ScAg<sub>2</sub>KBr<sub>6</sub> (R-3, no. 148) by ML-r2SCAN+rVV10 shifted to the HSE06 gap => E<sub>onset</sub> (direct absorption, α = 1/μm) 4.1 eV
AuPdSr (Imma, no. 74) by ML-r²SCAN => real part of the dielectric constant at a wavelength of 633 nm -7
MnLa<sub>4</sub>Se<sub>2</sub>S (P2/m, no. 10) by ML-r2SCAN+rVV10 => spectral reflectance R(λ) at 450 nm 24 %
Mn3O2F4 (Pmn21) by ML-r2SCAN+U shifted to the HSE06 gap => n<sub>∞</sub> 2.3
Pb3Po2I2 (C2/m) by ML-r2SCAN+rVV10 => predicted smallest direct gap 1.0 eV
Zn(0001) on Zr<sub>2</sub>InN(0001), fit 2 by ML-r2SCAN+rVV10 => closest atomic contact across the interface 2.8 Å
Cs2S2 (P2/c) by ML-r2SCAN+SOC => conduction-electron spin splitting 0 meV
Mg2RhPd6 (C2/m) by ML-r²SCAN => ε″ (interband, 1.5 eV) 29